Estimates, from a fitted model

Columns: ML-estimated atomic volume Ω [Å³]; ML-estimated Debye characteristic temperature [K]; ML-estimated point of fusion [kelvins]
Na3AsSe4 is 25.3 180 824
C8H4O6Cr is 12.12 320 617
LaHf2Sn2 (P4/nmm) is 25.2 230 1995
InGe3AsH8Cl3 is 17.50 180 375
NaY3O6 is 13.62 460 2062
Sc3TlSi is 21.2 370 1771
SnH10C4MoS2 is 11.86 240 466
ordered Cs2.5K1.5Ge9 is 30.7 190 889